1. Mo (110)–Ta3N5 (110) (pseudobrookite type) interface: ML-r²SCAN+rVV10 with HSE06 band edges electron barrier 0.33 eV
2. PbNaF3 (Pm-3m, #221), at 300 K: ML-r²SCAN+U isotopically pure lattice thermal conductivity 1.47 W/(m K)
3. LaB6 on Si(001), with segregated Al: ML-r²SCAN with HSE06 band edges (remark: this method failed a lab check) electron barrier 0.48 eV
4. a-HfO2 with a Rh3Al overlayer: ML-r²SCAN (remark: a learned potential made the glass; this method failed a lab check) effective work function 4.42 eV
5. La0.5Bi0.5Al0.75Sc0.25O3/PbTiO3 on KTaO3(001): an ML model of a dielectric-dependent hybrid + SOC (remark: this method failed a lab check) electron barrier from the first layer into the second -1.02 eV
6. ZnMg2Se2S (Cmc21, #36), Li_Mg center: ML-HSE06 (remark: further charges may be stable) transition level above valence band (+1/0) 0.23 eV
7. Al7H6N9 (F-43m, #216), Al_N center: ML-HSE06 (remark: further charges may be stable) transition level above valence band (0/-1) 3.57 eV
8. Zn3GaSc8 (P4/mmm, #123): ML-r²SCAN plasma frequency 2.42 eV
9. P63mc InN (10-10) with a Fm-3m CaS (100) overlayer: ML-r²SCAN+rVV10 (remark: this method failed a lab check) work of separation 0.90 J/m²
10. NaYZnS3O12 (P21/c, #14): ML-r²SCAN (remark: without LO-TO splitting) top optical phonon 1275 cm-1
11. V2YAgO7 (C2, #5), at 300 K: ML-r²SCAN isotopically pure lattice thermal conductivity 1.14 W/(m K)
12. Cu alloyed with As (T = 900 K): ML-r²SCAN free energy of segregation to grain boundaries -0.58 eV